Estimates, from a fitted model

# ML-estimated mean atomic volume [Å³]; ML-estimated nanoindentation hardness [GPa]; ML-estimated Debye θ [K]; ML-estimated formation enthalpy per atom [eV/at.]
CoTeF$_{8}$ is 13.8 1.83 250 -2.08
PdMn$_{3}$Te is 17.4 3.50 234 -0.34
H$_{11}$PtSNCl$_{2}$F$_{8}$ (No. 2) is 11.3 0.84 228 -1.15
Cr$_{5}$Yb$_{3}$O$_{12}$ (No. 230) is 11.2 13.9 517 -2.93
CuPbS$_{2}$O$_{6}$ is 14.0 2.59 269 -1.31
InClO is 19.0 2.08 242 -1.70
RbGaSe$_{1.9}$S$_{0.1}$ is 30 1.29 174 -1.13
ReBa$_{2}$PrO$_{6}$ is 15.3 7.7 358 -2.85
H$_{6}$RhC$_{6}$BrAg$_{2}$O$_{2}$ (No. 2) is 13.0 1.89 213 -0.19
In1 O1 Tb3 is 22 4.77 277 -1.56
SnNa$_{2}$H$_{2}$Cl$_{4}$O is 20 0.88 199 -1.42
Cu$_{3}$Ti$_{4}$MgO$_{12}$ is 9.9 9.8 616 -2.54
GdNi$_{2}$B$_{2}$Sn is 13.6 7.7 379 -0.52
O$_{2}$Te$_{2}$SBr is 23 1.52 175 -0.64
Ga$_{2}$P$_{4}$In$_{6}$BrO$_{14}$ is 15.1 6.0 328 -2.00
ZrBiAu is 22 3.31 191 -0.48
NiBe$_{3}$RbF$_{9}$ is 12.9 3.67 393 -3.22
KCu2O2 is 14.8 2.62 281 -1.07
Mg$_{3}$Na$_{4}$F$_{10}$ is 11.6 2.21 530 -3.50
HfH$_{6}$Ga$_{4}$N$_{2}$Cl$_{4}$ is 17.0 1.80 210 -0.83
H$_{6}$C$_{5.7}$Ge$_{0.3}$BrNO (No. 4) is 11.7 1.37 229 -0.17
Al$_{3}$Ti$_{2}$ is 16.2 4.57 580 -0.43
H5 N1 P3 S10 Sm1 (P1̄, #2) is 19.3 1.61 242 -0.59
MnRbSb$_{3}$HO$_{10}$ is 13.5 6.9 387 -1.74
Re$_{12}$Fe$_{2}$LaK$_{5}$O$_{24}$ is 13.7 7.9 317 -1.78
YTe$_{6}$PH$_{4}$O$_{5}$ is 19.0 2.10 201 -1.09
TbGd3Se3O3 is 19.8 4.40 272 -3.09
BaTa$_{2}$Se$_{11}$P$_{2}$ is 27 2.04 170 -0.69
Pr$_{7}$P$_{12}$Au$_{17}$ is 19.6 3.10 199 -0.68
Tl2VClO8 is 15.9 1.81 207 -0.99
Na$_{2}$MnW$_{2}$O$_{8}$ (No. 2) is 12.6 3.80 336 -2.28
Ca3Si2P4 is 22 5.4 421 -1.01